Machine-learning estimates, not calculations

{"formula": "SiC", "case": "Cd_C–V_C complex in the -4 charge state, 4H", "xc": "surrogate HSE06", "migration barrier [eV]": 4.34}
{"formula": "monoclinic HfO2", "case": "nearest-neighbor pair of Ti substituting for Hf and Be in place of one Hf atom", "xc": "ML-HSE06", "energy released by the reaction Be_Hf(-2) + Ti_Hf(-2) → Be_Hf–Ti_Hf(-4) [eV]": -0.53}